Estimates from a network trained on simulations (not first-principles results).

GdKNaNbO5 in P4/nmm, tetragonal by ML-r2SCAN+rVV10 -> transverse elastic wave velocity v_t 2.86 km/s
NbPd2Pt3 in Pbcm, orthorhombic by ML-r2SCAN -> λ × ρ_0 14.8 ×10⁻¹⁶ Ω m²
(0001)-oriented O16Sr2Zr7 surface in R-3, rhombohedral, from the bulk band edges by ML-HSE06 -> electron affinity 1.84 eV
ZnGa2S2Se2 in C2 by ML-r2SCAN+rVV10 -> widest gap in the phonon density of states 28 cm^-1